Estimates for ideal, clean interfaces

Calculations on silicon carbide (110) [F-43m] grown on tetragonal barium orthoplumbate (001) with ML-r2SCAN+rVV10 yield an ideal work of separation (W_sep) of 2.69 J/m^2.
With ML-r2SCAN+rVV10, we obtain for L12 CuAu3(110) grown on tetragonal Zr5Te4(110) an ideal work of separation (W_sep) of 1.58 J/m^2.
With ML-r2SCAN+rVV10, we obtain for α-Cr2O3(0001) grown on orthorhombic strontium carbonate (001) an ideal work of separation (W_sep) of 1.05 J/m^2.
Calculations on C15 YPt2(110) grown on L12 NbIr3(110) with ML-r2SCAN+rVV10 yield an ideal work of separation (W_sep) of 4.78 J/m^2.
With ML-r2SCAN+rVV10, we obtain for titanium disilicide (010) [Cmcm] grown on fcc gold(100) an ideal work of separation (W_sep) of 2.95 J/m^2.
Calculations on titanium disilicide (010) [Fddd] grown on rhombohedral aluminum fluoride (10-11) with ML-r2SCAN+rVV10 (remark: this method failed a lab check: work of separation) yield an ideal work of separation (W_sep) of 0.87 J/m^2.
With ML-r2SCAN+rVV10, we obtain for tetragonal KGa3(112) grown on hexagonal molybdenum disulfide (0001) an ideal work of separation (W_sep) of 0.39 J/m^2.
With ML-r2SCAN+rVV10, we obtain for divanadium carbide (111) covered by antimony(0001) (remark: this method has passed no lab check, and failed one on pairs that react) a separation work of 1.9 J/m^2.
Calculations on B20 PdGa(100) grown on hexagonal hafnium(10-11) with ML-r2SCAN+rVV10 yield an ideal work of separation (W_sep) of 3.34 J/m^2.
With ML-r2SCAN+rVV10, we obtain for hexagonal Hf5Si3(0001) grown on hexagonal silicon nitride (0001) (remark: this method failed a lab check: work of separation) an ideal work of separation (W_sep) of 4.19 J/m^2.
With ML-r2SCAN+rVV10, we obtain for monoclinic tantalum triselenide (001) grown on tetragonal niobium tetratelluride (100) an ideal work of separation (W_sep) of 0.33 J/m^2.
Calculations on trigonal CaMg2Sb2(0001) grown on tetragonal AgLaOS(102) with ML-r2SCAN+rVV10 yield an ideal work of separation (W_sep) of 0.95 J/m^2.
Calculations on Fm-3m Th(100) on I41/a CaZnF4(001) with ML-r2SCAN+rVV10 (remark: this method failed a lab check: work of separation) yield an ideal work of separation (W_sep) of 1.77 J/m^2.
With ML-r2SCAN+rVV10, we obtain for cubic ZrMo2(100) grown on cubic tetrairon nitride (100) an ideal work of separation (W_sep) of 4.85 J/m^2.
With ML-r2SCAN+rVV10, we obtain for F-43m ZnSe(110) on F-43m LiAlSi(100) an ideal work of separation (W_sep) of 1.07 J/m^2.
Calculations on cubic Ni3Ge(100) grown on cubic zirconium carbide (100) with ML-r2SCAN+rVV10 yield an ideal work of separation (W_sep) of 3.67 J/m^2.
With ML-r2SCAN+rVV10, we obtain for fcc silver(111) grown on orthorhombic IrGe(011) an ideal work of separation (W_sep) of 2.02 J/m^2.
Calculations on Ti-terminated pentatitanium trisilicide (0001) covered by iridium(111) with ML-r2SCAN+rVV10 (remark: this method has passed no lab check, and failed one on pairs that react) yield a separation work of 4.99 J/m^2.
Calculations on Fd-3m MgAl2O4(100) on F-43m AlP(100) with ML-r2SCAN+rVV10 yield an ideal work of separation (W_sep) of 3.32 J/m^2.
With ML-r2SCAN+rVV10, we obtain for rhombohedral trinickel diselenide (01-12) grown on tetragonal Nb5Te4(100) an ideal work of separation (W_sep) of 0.78 J/m^2.
Calculations on cubic iron rhodium (100) grown on cubic tantalum carbide (100) with ML-r2SCAN+rVV10 yield an ideal work of separation (W_sep) of 3.04 J/m^2.
Calculations on cubic niobium carbide (100) grown on tetragonal Ta4N5(100) with ML-r2SCAN+rVV10 yield an ideal work of separation (W_sep) of 2.2 J/m^2.
With ML-r2SCAN+rVV10, we obtain for hafnium germanate (112) covered by palladium(001) (remark: this method failed a lab check: a work of adhesion's change between two substrates) a separation work of 1.66 J/m^2.
Calculations on hexagonal sodium peroxide (10-10) grown on tetragonal rubidium azide (100) with ML-r2SCAN+rVV10 yield an ideal work of separation (W_sep) of 0.95 J/m^2.